Properties predicted by machine learning for known or invented materials.

- MnCdPd6Se4S4 (P-6m2): ML-r2SCAN logarithmic volume derivative of the magnetic moment 0.39
- Ir<sub>21</sub>B<sub>6</sub>Sb<sub>2</sub> (Fm-3m): ML-r2SCAN logarithmic volume derivative of the magnetic moment 4.80
- Pd<sub>5</sub>Ni (C2/m): ML-r2SCAN logarithmic volume derivative of the magnetic moment 0.43
- PtAlCrO<sub>6</sub> (P4<sub>2</sub>nm): ML-r2SCAN logarithmic volume derivative of the magnetic moment 1.74
- Ta<sub>2</sub>V<sub>3</sub>P<sub>2</sub> (C2/m): ML-r2SCAN logarithmic volume derivative of the magnetic moment 9.27
- Ni<sub>21</sub>Ga<sub>2</sub>B<sub>6</sub> (Fm-3m): ML-r2SCAN logarithmic volume derivative of the magnetic moment 4.16
- OsFe (P2<sub>1</sub>3): ML-r2SCAN logarithmic volume derivative of the magnetic moment 1.29
- YCoIrSi<sub>2</sub> (R-3m): ML-r2SCAN logarithmic volume derivative of the magnetic moment 5.90